ML-r²SCAN+U and HSE06 gives Na2Ag3FeO4 (Pnnm) an ε_s of 9.